Estimates for ideal, clean interfaces

crystal & functional & remark & ideal work of separation [J m-2] \\
\hline
MoP(0001) [P-6m2]/BaNiO3(10-10) [P6_3/mmc] interface & ML-r2SCAN+rVV10 & this method failed a lab check: work of separation & 2.67 \\
cubic CsAu(100)/orthorhombic Zn$_{2}$SnO$_{4}$(001) [spinel (100)] interface & ML-r2SCAN+rVV10 & - & 1.03 \\
hexagonal FeSn(10$\bar{1}$0)/rhombohedral Bi(0001) interface & ML-r2SCAN+rVV10 & - & 0.92 \\
TiSi-terminated Ti$_{5}$Si$_{3}$(10$\bar{1}$1)/Tl(0001) interface & ML-r2SCAN+rVV10 & this method has passed no lab check, and failed one on pairs that react & 1.55 \\
Fm-3m InTe(111) on P-1 HfZrO4(001) [baddeleyite (001)] & ML-r2SCAN+rVV10 & this method failed a lab check: work of separation & 0.64 \\
tetragonal CoPt(101)/tetragonal W$_{2}$B(101) interface & ML-r2SCAN+rVV10 & - & 4.42 \\
cubic MnS(100)/rhombohedral Sb$_{2}$Te$_{2}$Se(0001) interface & ML-r2SCAN+rVV10 & - & 0.39 \\
Si-terminated RuSi(111)/In(101) interface & ML-r2SCAN+rVV10 & this method has passed no lab check, and failed one on pairs that react & 1.6 \\
tetragonal LaCuOSe(100)/rhombohedral RbErS$_{2}$(10$\bar{1}$4) interface & ML-r2SCAN+rVV10 & - & 0.97 \\
P-3m1 SiTe2(0001) on I4/mmm Pt2Si(100) & ML-r2SCAN+rVV10 & - & 1.01 \\
cubic CoSi$_{2}$(110)/cubic LaCd(100) interface & ML-r2SCAN+rVV10 & - & 3.12 \\
A15 Nb$_{3}$Te(111)/body-centered tetragonal In(101) interface & ML-r2SCAN+rVV10 & - & 2.5 \\
hexagonal NiSb(10$\bar{1}$0)/cubic AlP(110) interface & ML-r2SCAN+rVV10 & this method failed a lab check: work of separation & 0.84 \\
cubic CoAl(110)/cubic GaAs(110) interface & ML-r2SCAN+rVV10 & this method failed a lab check: work of separation & 1.93 \\
cubic ZrC(100)/orthorhombic ZnSiN$_{2}$(010) interface & ML-r2SCAN+rVV10 & this method failed a lab check: work of separation & 1.62 \\
rutile-structured TiO$_{2}$(100)/Ce(001) interface & ML-r2SCAN+rVV10 & this method failed a lab check: a work of adhesion's change between two substrates & 2.08 \\
Pnma Sr3SiO(010) on F-43m BeS(100) & ML-r2SCAN+rVV10 & - & 2.19 \\
fcc Co(111)/tetragonal CuBSe$_{2}$(110) interface & ML-r2SCAN+rVV10 & this method failed a lab check: work of separation & 1.78 \\
cubic BP(111)A/hexagonal YCuO$_{2}$(11$\bar{2}$0) interface & ML-r2SCAN+rVV10 & - & 1.72 \\
Mo-terminated MoB$_{2}$(0001)/Cr(110) interface & ML-r2SCAN+rVV10 & this method has passed no lab check, and failed one on pairs that react & 4.71 \\
orthorhombic Ru$_{2}$Si(001)/fcc Au(111) interface & ML-r2SCAN+rVV10 & - & 2.71 \\
bcc Li(100)/orthorhombic perovskite SrRuO$_{3}$(010) interface & ML-r2SCAN+rVV10 & - & 3.32 \\
tetragonal SnO$_{2}$(100)/CaFe2O4-type SrIn$_{2}$O$_{4}$(001) interface & ML-r2SCAN+rVV10 & - & 1.83 \\
I4/mmm In(101) on P4/mbm Nb3B2(111) & ML-r2SCAN+rVV10 & - & 2.79 \\